Estimates, from a fitted model

Columns: ML-estimated highest phonon frequency [cm⁻¹]; ML-estimated enthalpy of formation [eV/atom]
Ba₅Tb₈Sr₄O₂₁ = 599, -3.47
SCu₃(IrO₃)₂ = 860, -0.85
Ta₄Te₁₆Rh₃ = 220, -0.39
Sc₇Al₁₂Ni = 369, -0.56
Rb₇GdAl₆In₆O₂₃ = 793, -2.51
Ba₃BN₃ = 1690, -0.99
GaAs₀.₄₅P₀.₅₅ = 367, -0.47
ZrF₂O = 685, -4.01
K₂NaYF₆ = 499, -3.61
RuNF = 737, -0.69
Bi3Au6F19 = 548, -1.48
Na₆Mo₆Se₂O₂₅ (C2) = 964, -1.91
InCoP6N12 = 1289, -0.46
Br₉Co₂K₃ = 250, -1.26
Ca₀.₈Sr₀.₂CuO₂ = 603, -2.00
PrSbO₄ = 737, -2.65
CrFe₃O₆ = 686, -1.88
AuSbSe = 200, -0.14
Ba₂SiSe₄ = 431, -1.70
Tl₆SBr₄ = 185, -0.74
Na₃VO₄ (Pmn2₁) = 862, -2.32
C12Se = 1777, 0.15
Fe₀.₈₁Cr₁.₁₉O₃ = 683, -2.11
Hg₃CaNb₂O₉ = 806, -2.02